Estimated by a model fitted to DFT

With surrogate HSE06, we obtain for the first-neighbour pair formed by Sc at a site normally held by Si and a single Bi atom replacing Si in 4H-SiC (P63mc) (remark: shallow levels aren't counted) a charge transition level (+1/0) below the conduction band minimum of 3 eV.
Calculations on the Fe_Hf-V_Hf pair in HfO2 (Pca21) with ML-estimated HSE06 (remark: shallow levels aren't counted) yield a 0/-1 level relative to the VBM of 1.39 eV.
Calculations on Ca on Al's site next to Nb on Al's site in α-Al2O3 with estimated HSE06 (remark: shallow levels aren't counted) yield a ε(+1/0) referenced to the valence band edge of 4.24 eV.
Calculations on the 1NN complex of a single Fe interstitial with an interstitial Mn atom in silicon with estimated HSE06 yield an equilibrium binding energy at the conduction band's bottom of 0.57 eV.
Calculations on interstitial K next to interstitial O in alpha-quartz SiO2 (P3221) with estimated HSE06 yield a binding energy with pair and constituents neutral of 5.04 eV.
With surrogate HSE06, we obtain for the Ag_Ga-Si_Ga pair in β-Ga2O3 a binding energy (positive if they attract) (Fermi level at mid-gap) of 0.98 eV.